Values estimated by a neural network for known or invented materials (not simulated directly)

## amorphous Ni70Al13Ti10Y7 oxide
ML-r2SCAN+rVV10 results
remark: a learned potential made the glass
formation energy relative to the pure elements: -2.22 eV per atom